Learned estimates of DFT results for known or invented materials

- potassium dysprosium titanium oxide KDyTiO₄ [P4/nmm], (100) surface plane, from the bulk band edges: ML-r²SCAN (remark: 4f levels left out) conduction band minimum below the vacuum level 1.56 eV
- CaCN₂ [P6₃/mmc], (10-10) surface plane, from the bulk band edges: ML-HSE conduction band minimum below the vacuum level 0.81 eV